# Approximate values from a learned model for possibly hypothetical materials

compound & symmetry & method & remark & result \\
\hline
SnScCuSe₃ & P2₁/m & ML-r2SCAN & - & CBM effective mass 0.65 m_0 \\
Ge–Si–Se glass (36 at.% Ge, 40 at.% Si and 24 at.% Se) & - & ML-r2SCAN & a learned potential made the glass & zero-frequency dielectric constant 15.4 \\